{"compound": "a-(Y2O3)0.639(SrO)0.361", "method": "ML-r²SCAN+rVV10", "remark": "a learned potential made the glass", "density ρ [g/cm^3]": 4.9}